La12Co5Ag in C2/m by ML-DFT-r2SCAN → heat of formation 0.01 eV atom⁻¹
C17H15N3 in P-1 by ML-DFT-r2SCAN → heat of formation 0.02 eV atom⁻¹